Surrogate-model predictions

| crystal | method | remark | work of separation [J/m²] |
|---|---|---|---|
| Ti₂GaC(0001)/LaTe(100) | estimated r²SCAN+rVV10 | - | 2.03 |
| YPd₃(110)/HfH₂(112) | estimated r²SCAN+rVV10 | - | 3.07 |
| Ta₂Te₃(201̄)/NiAs(101̄0) | estimated r²SCAN+rVV10 | - | 0.46 |
| TbHg(111)/Ti₃O(101̄0) | estimated r²SCAN+rVV10 | - | 3.05 |
| ScB₂(101̄1)/NbIr(101) | estimated r²SCAN+rVV10 | - | 4 |
| Fe(100)/TlF₃(101) | estimated r²SCAN+rVV10 | this method failed a lab check: work of separation | 3.28 |
| SiTe₂(101̄0)/CuAlSe₂(101) | estimated r²SCAN+rVV10 | this method failed a lab check: work of separation | 0.38 |
| In(110)/MgIn₂S₄(100) | estimated r²SCAN+rVV10 | this method failed a lab check: work of separation | 0.84 |